Estimates for ideal, clean interfaces

| Compound | Theory | Remark | Ideal work of separation [J m⁻²] |
|---|---|---|---|
| Al3Sc(111) on O-ended PtCoO2(0001) (delafossite structure) | ML-predicted r2SCAN+rVV10 | this method has passed no lab check, and failed one on pairs that react | 4.3 |
| Cu₂SnTe₃(121) on Sn(100) | ML-predicted r2SCAN+rVV10 | - | 0.7 |
| MgB₄(100) on Bi₄Te₃(101̄4) | ML-predicted r2SCAN+rVV10 | - | 0.7 |
| ZrSi₂(021) on ScPd₃(110) | ML-predicted r2SCAN+rVV10 | - | 3.7 |
| I41/a BaAu2O4(100) on I41/a SrAu2O4(100) | ML-predicted r2SCAN+rVV10 | - | 2.9 |
| PdTe(101̄0) on LaLuO₃(001) | ML-predicted r2SCAN+rVV10 | this method failed a lab check: work of separation | 0.9 |
| Ta₃Al₂C(100) on TaO₂(110) | ML-predicted r2SCAN+rVV10 | - | 2.8 |
| SnSb₂Te₄(0001) on Sr₃GaN₃(0001) | ML-predicted r2SCAN+rVV10 | - | 0.6 |
| ThTe(111) on CuAl₂(110) | ML-predicted r2SCAN+rVV10 | - | 2.2 |
| VB₂(101̄1) on bcc W(110) | ML-predicted r2SCAN+rVV10 | - | 4.7 |
| P-3m1 Ti2O(01-11) on Imm2 Cu2GeTe3(010) | ML-predicted r2SCAN+rVV10 | - | 1.7 |
| Yb(111) on Ta₂Si(112) | ML-predicted r2SCAN+rVV10 | - | 2.5 |
| ScTe(101̄3) on NiMnSb(111) | ML-predicted r2SCAN+rVV10 | - | 2.1 |
| MgCu₂(100) on HoAuSn(110) | ML-predicted r2SCAN+rVV10 | this method failed a lab check: work of separation | 2.3 |
| Hf₂Ge(101) on Ni₃S₂(101̄1) | ML-predicted r2SCAN+rVV10 | - | 2.8 |
| CuAl₂(101) on NbIr(110) | ML-predicted r2SCAN+rVV10 | - | 4 |
| Sb(0001)/W-terminated WC(0001) (tungsten carbide type) stack | ML-predicted r2SCAN+rVV10 | this method has passed no lab check, and failed one on pairs that react | 1.9 |
| Li(100) on MgO(100) | ML-predicted r2SCAN+rVV10 | this method failed a lab check: work of separation | 0.5 |
| Fm-3m TbTe(100) on Amm2 BaTiO3(010) | ML-predicted r2SCAN+rVV10 | this method failed a lab check: work of separation | 1 |
| Sr(111)/YB₆(111) (calcium hexaboride type) stack | ML-predicted r2SCAN+rVV10 | this method has passed no lab check, and failed one on pairs that react | 1.3 |
| ZnRh₂O₄(110) on ZnTe(110) | ML-predicted r2SCAN+rVV10 | - | 1.6 |
| Pm-3m ZrRu(100) on Fm-3m Pd(111) | ML-predicted r2SCAN+rVV10 | - | 5.1 |
| F-43m CdSe(110) on Cc Ga2Se3(010) | ML-predicted r2SCAN+rVV10 | - | 0.5 |
| Ta₂Se(001) on TaSi₂(0001) | ML-predicted r2SCAN+rVV10 | - | 0.9 |